MnSb (10$\bar{1}$0)/Ba$_{2}$PdF$_{6}$ (100) Schottky contact; ML-r2SCAN+rVV10 with HSE06 band edges (remark: this method failed a lab check); electron barrier: 0.96 eV